Estimates for ideal, clean interfaces

Compound & Functional & Remark & Separation work [J/m2] \\
\hline
orthorhombic ScGe$_{2}$(021)/cubic Si(110) interface & ML-predicted r2SCAN+rVV10 & this method failed a lab check: work of separation & 2.08 \\